# Output of a DFT surrogate (not first-principles results)

According to ML-DD-r2SCANH with spin-orbit coupling, RuSTe (Pbca) has an estimated Eg of 1.0 eV.